Cs2NaP3O9 (#198); ML-r²SCAN; electronic permittivity by r2SCAN 2.3
RbCa2AlTe4 (rubidium calcium aluminum telluride) (#31); ML-r²SCAN; electronic permittivity 4.9